# Values estimated by a neural network for known or invented materials

Mg3Ga4Al7 [C2/m] | ML-r2SCAN, quasi-harmonic to first order | r2SCAN-calculated average linear thermal expansivity at room temperature 18.7 ppm/°C
Cu₂O(111) [Pn-3m]/CaCO₃(10-14) [R-3c] | ML-r2SCAN+rVV10 (remark: this method failed a lab check) | ideal work of separation 1.02 J m-2
amorphous Ga74Al18Hf8 oxide | ML-r2SCAN+rVV10 (remark: a learned potential made the glass) | mass per unit volume 5.35 g/cm3
Ga3AsTe2S [Cm] | ML-rev-vdW-DF2 | ΔHf -0.35 eV atom⁻¹
Zr₇TiAs₂C [P1, no. 1] | ML-r2SCAN meta-GGA | bulk elastic modulus 128 GPa
Na2CuO2 [Immm], (100) surface, from the bulk band edges | ML-HSE06 hybrid DFT | ionisation energy 3.92 eV
Cu₂AlBS₄ [I-4, no. 82], phosphorus at the sulfur position (P_S) | ML-DD-RSH-CAM (remark: further charges may be stable) | (0/−1) charge transition level above the VBM 1.67 eV
Nb₄W₄Mo₃ [C2/m, no. 12], neutral molybdenum-site vacancy (V_Mo), Mo-rich limit | ML-r2SCAN meta-GGA | defect formation enthalpy ΔHf 3.61 eV
fcc platinum, dilute Sr dopant | ML-r2SCAN meta-GGA | solution energy referenced to the solute's elemental chemical potential -0.43 eV
CuAuGa₂Ba₄ [Pc, no. 7] | ML-HSE06 hybrid DFT | estimated band gap 0.00 eV
ZrTi₂Nb [Pmm2, no. 25], (110)-oriented surface | ML-RPBE | ΔE_H (RPBE) -0.95 eV
Li(111) [Im-3m]/BaSiN₂(010) [Cmce] | ML-r2SCAN+rVV10 (remark: this method failed a lab check) | ideal work of separation 0.64 J m-2
Cs₂NaYBr₆ [Fm-3m, no. 225] | ML-r2SCAN and r2SCAN+rVV10 | clamped-ion dielectric permittivity ε(∞) 2.98
crystalline Zr₃Ir/a-SiO₂ stack | ML-r2SCAN meta-GGA (remark: a learned potential made the glass) | unrelaxed W_sep 3.09 J m-2
amorphous Si60Ir40 oxynitride with 45% N | ML-r2SCAN+rVV10 (remark: a learned potential made the glass) | ΔE_form -1.67 eV atom⁻¹
film of HfOs on ZnO(000-1) | ML-r2SCAN with HSE06 band edges (remark: this method failed a lab check) | Ec − EF at the interface 0.25 eV